According to ML-DFT (r2SCAN), Ca$_{2}$Li$_{3}$ in Fdd2, #43 has a net spin moment of 0.002 Bohr magnetons per atom.